Within an ML model of the study of adsorption in HSE06+D4 (starting from r2SCAN's structures), the (121) surface of SrNiIr (space group Imma) is found to have a ΔE_ads of H (HSE06-D4) of -1.21 eV.

β-Al0.75In0.25GaO3/β-Al0.5In0.25Ga1.25O3 on β-Al0.25Ga1.75O3(−201) was studied in an ML model of a dielectric-dependent hybrid + spin-orbit coupling (remark: this method failed a lab check), where its valence band offset E_v(β-Al0.75In0.25GaO3) − E_v(β-Al0.5In0.25Ga1.25O3) equals -0.11 eV.

germanium-antimony-tellurium-selenium glass (39 at.% Ge, 16 at.% Sb, 19 at.% Te and 26 at.% Se) was studied in ML-r²SCAN (remark: a learned potential made the glass), where its total dielectric constant (electronic + ionic) equals 28.1.

Within ML-r²SCAN, a-SiO2/(Ta,Sc)O_x/a-HfO2 (interlayer with Ta:Sc = 50:50 and 10.9×10¹⁴ cations cm⁻²) (remark: a learned potential made the glass; this method failed a lab check; the HfO2 is largely crystalline) is found to have a threshold voltage shift ΔV_th of -0.095 V.

Within ML-r2SCAN+rVV10 with HSE06 band edges, a rhombohedral RbNdSe2(10-11)/rhombohedral NiTiO3(10-11) stack (remark: 4f levels left out) is found to have a valence band offset E_v(RbNdSe2) − E_v(NiTiO3) of 1.72 eV.

Within ML-r2SCAN+rVV10 with HSE06 band edges, monolayer PtTe2 on 1T-TaSe2 (remark: this method failed a lab check) is found to have an electron Schottky barrier of 0.79 eV.

the MoONH(10-16) surface (space group P3m1) was studied in ML-r2SCAN+rVV10, where its γ_surf equals 2.26 J/m².

TiNi2Pt8 (space group C2/m) was studied in ML-r²SCAN, where its estimated band gap equals 0.00 eV.

Within an ML model of a dielectric-dependent hybrid + spin-orbit coupling, the junction between β-Ga1.75Al0.25O3 and β-Ga2O3 on a (001) β-Al1.25In0.5Ga0.25O3 substrate (remark: this method failed a lab check) is found to have a valence band offset E_v(β-Al0.25Ga1.75O3) − E_v(β-Ga2O3) of 0.00 eV.

amorphous Pb63Si22Al15 oxide was studied in ML-r2SCAN+rVV10 (remark: a learned potential made the glass), where its Young's modulus E equals 40.4 GPa.

Within ML-r2SCAN+rVV10, a Va_Se^{0} center in La12Ge2Bi4Te3Se6 (space group C2/m) (in the selenium-rich limit) is found to have a formation energy E_f of 5.05 eV.

Within ML-r²SCAN, YPt2 on a BeTe(001) substrate is found to have an interface energy of 0.23 J/m².

Within ML-HSE06 + spin-orbit coupling, the junction between AlP and Ge0.0625Si0.9375 on a (001) Si substrate (remark: this method failed a lab check) is found to have a valence band offset E_v(AlP) − E_v(Si0.9375Ge0.0625) of -0.76 eV.

SrCu2GeSe4 (space group I222) was studied in ML-r2SCAN+rVV10, where its plasma energy ħω_p equals 0.61 eV.

SnVSe3 (space group C2/m) was studied in ML-r2SCAN+rVV10, where its plasma energy ħω_p equals 1.03 eV.

B2H5CdN3O5Te (space group P-1) was studied in ML-r2SCAN+rVV10 (remark: without LO-TO splitting), where its ω_max(Γ) equals 3687 cm^-1.